Estimated by a model fitted to DFT

formula  method  interface separation energy [J/m²]
Pd(111) on top of PrMg(111)  ML-predicted r2SCAN+rVV10  3.9